Machine-learning estimates, not calculations

Crystal  Case  Theory  Association energy (positive means attraction) for (Se_Si-N_i)⁺ from Se_Si⁺ + N_i⁰ [eV]
4H-carborundum  selenium-nitrogen pair (Se_Si–N_i)  ML-predicted HSE06  1.73